Estimates, from a fitted model

For each compound: ML-estimated fundamental band gap [electron volts]; ML-estimated Debye temperature Θ_D [K]; ML-estimated modulus of compression [GPa]; ML-estimated static dielectric constant
Bi2Si0.54Ge0.46O5 (Cmc21, no. 36) is 3.53, 312, 80, 37
CrTa0.95Nb0.05O4 is 2.85, 536, 190, 19
LiGa0.23In0.77Te2 is 1.78, 180, 29, 10
Cs0.6Rb0.4SnI3 is 1.39, 115, 13, 24
Cs2TlNbSe4 is 2.18, 116, 16, 11
K2As2GeS6 is 2.13, 212, 19, 12
Zn2GeTe4 is 0.87, 205, 34, 13
Zn2GaAgTe4 is 1.46, 204, 45, 11
Eu0.9Sr0.1Se is 2.09, 225, 51, 12
SrAg(ReO4)3 is 2.99, 224, 44, 8
Gd3MoO6Br3 is 2.82, 263, 76, 16
Zn2SiS4 is 3.70, 340, 60, 8
BaAl2ZrO6 is 5.55, 567, 160, 18
H4PtSBr2O4 is 2.43, 186, 16, 4.9
InSb1.8Bi0.2Se4Br is 1.33, 170, 29, 55
Si0.97Cd0.03P is 1.76, 373, 34, 11